Estimated by a model fitted to DFT

nickel(111)/tugarinovite-structured molybdenum dioxide (−101) interface by ML-estimated r2SCAN+rVV10 (remark: this method has passed no lab check, and failed one on pairs that react) -> interface separation energy 1.81 J m-2